Surrogate-model predictions for real and hypothetical materials.

With ML-r2SCAN+rVV10, we obtain for the (100) surface of Cd3Se2S (Cmc21) a surface energy γ of 0.44 J m⁻².
Calculations on the Hf3Nd (010) surface (Cm) with ML-r2SCAN yield a surface energy γ of 1.47 J m⁻².
Calculations on the MnWSb2O6 (11-1) surface (C2/c) with ML-r2SCAN+U yield a surface energy γ of 0.36 J m⁻².
Calculations on the TiScCuS4 (121) surface (Imma) with ML-r2SCAN+rVV10 yield a surface energy γ of 0.75 J m⁻².
Calculations on the (20-23) facet of SrTe (strontium telluride) (P6_3/mmc) with ML-r2SCAN yield a surface energy γ of 0.52 J m⁻².
Calculations on the GaCo3Ta2 (11-22) surface (P6_3/mmc) with ML-r2SCAN yield a surface energy γ of 2.63 J m⁻².
With ML-r2SCAN, we obtain for the ZnNi4Ce3 (110) surface (P4/mmm) a surface energy γ of 1.01 J m⁻².
With ML-r2SCAN+rVV10, we obtain for the C8H6Cl3NO (001) surface (Pc) a surface energy γ of 0.13 J m⁻².
With ML-PBEsol, we obtain for the (01-12) surface of Zr3N2 (R-3c) a surface energy γ of 2.15 J m⁻².
With ML-r2SCAN, we obtain for the CaGa2Pt3Si3 (101) surface (Pmmn) a surface energy γ of 1.09 J m⁻².
With ML-r2SCAN, we obtain for the Sc2Sn6Te9 (2-1-11) surface (P-31m) a surface energy γ of 0.23 J m⁻².
Calculations on the RhAsSe (210) surface (P2_13) with ML-r2SCAN+rVV10 yield a surface energy γ of 1.72 J m⁻².